Formula	Symmetry	Theory	Estimated Eg [eV]
Hf2TiV12FeSiRh3	#216	ML-DFT-HSE06	0.00
RbPbI3	#62	ML-DFT-HSE06	3.17
KCr2O5	C2/c	ML-DFT-HSE06	2.61
AgMg2TaTe4	P-42m	ML-HSE06 with spin-orbit coupling	1.16
BaBeH4	#141	ML-DFT-HSE06	4.19
MnFe2GaO6	#2	ML-GW (G₀W₀@r²SCAN)	1.66
Nb3In6Bi4	#65	ML-DFT-HSE06	0.00
La4Al4TlIn7S24	P-1	ML-DFT-HSE06	2.27
Al2SiSe	#122	ML-DFT-HSE06	1.77
GeO	#198	ML-evGW0	3.87
HfTi2O6	C2/m	ML-DFT-HSE06	4.59
PuHfS4	#164	ML-HSE06+D3	1.45